| Crystal | Functional | Remark | ΦBn [eV] |
|---|---|---|---|
| TiRe on diamond(111) | ML-r2SCAN with HSE06 band edges | this method failed a lab check | 4.17 |
| VP/diamond (111) contact | ML-r2SCAN with HSE06 band edges | this method failed a lab check | 4.16 |
| ErPt2/Si (100) contact | ML-r2SCAN with HSE06 band edges | this method failed a lab check; 4f levels left out | 0.50 |
| MoAl5 on AlGaAs2(001) | ML-r2SCAN with HSE06 band edges | this method failed a lab check | 0.78 |
| Pt2Sn3/AlGaAs2 (110) contact | ML-r2SCAN with HSE06 band edges | this method failed a lab check | 1.04 |
| Rh2Sb/Ge (100) contact | ML-r2SCAN with HSE06 band edges | this method failed a lab check | 0.64 |
| Nb3Ga2/Si (110) contact, with Be segregation | ML-r2SCAN with HSE06 band edges | this method failed a lab check | 0.40 |
| LuSi/β-Ga2O3 (100) contact | ML-r2SCAN with HSE06 band edges | this method failed a lab check | 0.01 |